Estimates, from a fitted model

For each compound: ML-estimated band gap [eV]; ML-estimated shear modulus [GPa]
Cs$_{15}$Mo$_{3}$Mn$_{6}$S$_{12}$N$_{7}$ = 1.7 11.7
SiC1.017B0.0135Ge0.0015 = 2.7 185
In$_{0.94}$Ga$_{0.06}$AgTe$_{2}$ = 1.0 14.4
SrBiBSe$_{4}$ = 1.6 14.0
K$_{3}$Ga$_{3}$Sn$_{7}$S$_{20}$ = 2.6 14.5
V$_{3}$Sb(PbO$_{4}$)$_{3}$ = 2.6 28.8
Sr2Bi2Se5 = 0.8 22.5
MgZn$_{7}$Se$_{7.2}$S$_{0.8}$ = 2.8 26.7